{"compound": "V3Bi on amorphous ZrO2 with 7 O/nm² between them", "method": "ML-r2SCAN", "remark": "a learned potential made the glass; this method failed a lab check", "effective work function [eV]": 4.25}
{"compound": "Y3Tl electrode on a-HfO2, interfacial oxygen 4.5 nm⁻²", "method": "ML-r2SCAN", "remark": "a learned potential made the glass; this method failed a lab check", "effective work function [eV]": 3.33}
{"compound": "crystalline In3Pb electrode on a-ZrO2, interfacial oxygen 2 nm⁻²", "method": "ML-r2SCAN", "remark": "a learned potential made the glass; this method failed a lab check", "effective work function [eV]": 4.40}
{"compound": "largely disordered Be3Tc on amorphous Al2O3 with 2 O/nm² between them", "method": "ML-r2SCAN", "remark": "a learned potential made the glass; this method failed a lab check", "effective work function [eV]": 4.06}
{"compound": "crystalline Ta3Pt electrode on a-Al2O3", "method": "ML-r2SCAN", "remark": "a learned potential made the glass; this method failed a lab check", "effective work function [eV]": 4.16}
{"compound": "largely disordered TcZr on amorphous Al2O3", "method": "ML-r2SCAN", "remark": "a learned potential made the glass; this method failed a lab check", "effective work function [eV]": 3.68}
{"compound": "RhSr on amorphous ZrO2", "method": "ML-r2SCAN", "remark": "a learned potential made the glass; this method failed a lab check", "effective work function [eV]": 3.57}
{"compound": "crystalline BaZrN2 on amorphous Al2O3 with 2 O/nm² between them", "method": "ML-r2SCAN", "remark": "a learned potential made the glass; this method failed a lab check", "effective work function [eV]": 3.74}